Every entry in this file is a machine-learned estimate of what the listed functional would return, not a calculated or measured result. Some random noise has been added.

Estimated HSE06 puts the binding energy of the complex (neutral defects, isolated defects minus complex) for silicon substituting for yttrium adjacent to phosphorus substituting for yttrium in C-type yttria at about 1.1 eV.
Entry for an overlayer of Pt(111) on rutile-structured TiO2(110) with magnesium at a dose of 7.8e14 cm^-2 at the buried interface (remark: this method failed a lab check: a work of adhesion's change between two substrates): estimated r2SCAN+rVV10 interfacial work of separation = 2.8 J/m^2.
For the lithium–tungsten complex (Li_Si–W_Si) in diamond cubic elemental silicon (Fd-3m), the association energy (positive if bound) for neutral pair from neutral constituents expected from estimated HSE06 is about 2.14 eV.
Q: What is the estimated HSE06 association energy for neutral defects (positive if bound) for a defect pair of a S dopant on a C site and a Ni dopant on a Si site in 4H-SiC? A: 3.9 eV.
The estimated r2SCAN+rVV10 number for the impurity-modified work of separation of Pd(001) on polar orthorhombic hafnia-structured ZrO2(110) with an amount of fluorine equivalent to 3/4 ML where the two meet (remark: this method failed a lab check: a work of adhesion's change between two substrates) is 1.71 J/m^2.
For a system consisting of Ti(0001) on WC-terminated W2C(110) with an amount of sulfur equivalent to 2/3 ML where the two meet (remark: this method has passed no lab check, and failed one on pairs that react), the estimated r2SCAN+rVV10 relaxed separation energy per unit area is about 3.23 J/m^2.
The value we adopt for the estimated r²SCAN interfacial segregation energy of an interstitial silver atom sitting between the TiPt8 film and the Si(110) surface (remark: an idealized interface) is about -1.96 eV.
Using estimated r2SCAN+rVV10, we find that the relaxed adhesion energy (work per area to split the interface, minimized over which surface keeps the impurity) for Ir(111) in contact with Sr-terminated SrHfO3(010) across an interface containing 9.0e14 oxygen atoms per square centimetre (remark: this method failed a lab check: a work of adhesion's change between two substrates) is 0.8 J/m^2.
The estimated r²SCAN relaxed separation work for a film of Sb(0001) on Sr-terminated SrMoO3(001) with hydrogen at a dose of 1.2e15 cm^-2 at the interface (remark: not checked against measurements) is about 0.23 J/m^2.
With the estimated r²SCAN functional, the interfacial segregation energy for the Hf5Ge3/SiGe(110) interface with one lithium atom in an interstitial position (remark: an idealized interface) works out to -0.3 eV.
Estimated r²SCAN puts the impurity-modified work of separation for an interface holding an amount of hydrogen equivalent to 0.67 ML between Pt(111) and tetragonal zirconia-structured ZrO2(001) (remark: not checked against measurements) at about 0.13 J/m^2.
